# Learned estimates of DFT results for known or invented materials

- orthorhombic La5Bi4Te (space group Immm), (103) slab: ML-DFT-r2SCAN specific surface energy 0.5 J/m²
- orthorhombic Hf5C4S (space group Immm), (010) slab: ML-DFT-r2SCAN specific surface energy 1.6 J/m²
- trigonal KAlMo2O8 (space group P-3m1), (0001) slab: ML-DFT-r2SCAN specific surface energy 0.3 J/m²
- KReO4 (space group Pnma), (001) surface: ML-DFT-r2SCAN specific surface energy 0.2 J/m²